Estimates, from a fitted model

For each compound: ML-estimated dielectric constant; ML-estimated average atomic volume [Å³]; ML-estimated thermal conductivity λ [W/(m K)]; ML-estimated Debye temperature [kelvins]; ML-estimated volume modulus [GPa]
C$_{3}$O$_{9}$SrTi = 10.1, 12.4, 1.90, 430, 57
PrYInClO$_{4}$ = 15.2, 15.9, 2.62, 360, 99
Ca2MgGe2O7 = 12.8, 13.6, 2.35, 370, 90
Ca$_{2}$NiSeO$_{6}$ (space group C2/m) = 11.8, 11.4, 2.79, 480, 134
Li1.7Fe4O7H0.3 = 18.1, 10.0, 6.1, 540, 143
Ba$_{4}$YB$_{3}$S$_{10}$ = 11.2, 25, 0.87, 250, 37.6
Ge$_{3}$HfS$_{9}$Sr = 11.8, 24, 0.82, 250, 36.5
Ba$_{1.98}$Ca$_{0.02}$O$_{3}$ = 17.9, 18.6, 1.20, 270, 70